Surrogate-model predictions

diamond (C), defect pair of substitutional Ge and substitutional vanadium | ML-estimated DFT-HSE06 (remark: shallow levels aren't counted) | (0/−) thermodynamic transition level above the valence band edge: 3.91 eV
α-CaF2, defect pair of substitutional C on the Ca site and an O interstitial defect | surrogate DFT-HSE06 (remark: shallow levels aren't counted) | (3+/2+) thermodynamic transition level above the valence band edge: 0.7 eV